W4Zn5 (I4/mmm) was studied in ML-r2SCAN, where its visible light transmission (VLT) through a 10 nm film equals 20 %.